Learned estimates of DFT results for real and hypothetical materials.

ML-r2SCAN+rVV10 with HSE06 band edges run on BaLaKSe2S in Cmcm, Li on Ba's site (remark: further charges may be stable) finished: charge-state transition level (0/-) referenced to the VBM = 0.66 eV
ML-r2SCAN with HSE06 band edges run on InScAg2O4 in P-3m1, Mg incorporated on the Sc sublattice (remark: further charges may be stable) finished: charge-state transition level (0/-) referenced to the VBM = 0.30 eV
ML-HSE06 hybrid DFT run on VZn2N3 in Cmc2_1, Si incorporated on the vanadium sublattice (remark: further charges may be stable) finished: charge-state transition level (0/-) referenced to the VBM = 0.29 eV
ML-r2SCAN with HSE06 band edges run on Tc2SrRb6PoO9 in P1, Rb-on-Tc antisite (remark: further charges may be stable) finished: charge-state transition level (0/-) referenced to the VBM = 0.87 eV